rhombohedral GaAlO₃ in R32, rhombohedral, tellurium-for-oxygen substitution (TeO), in the growth that favours it most | ML-r2SCAN with HSE06 band edges (remark: further charges may be stable) | formation energy with Fermi level in mid gap: 5.87 eV
film of P6/mmm YSi₂(112̄0) on P3̄m1 CaMg₂Sb₂(0001) | ML-r2SCAN+rVV10 (remark: this method failed a lab check) | work of separation: 0.85 J/m²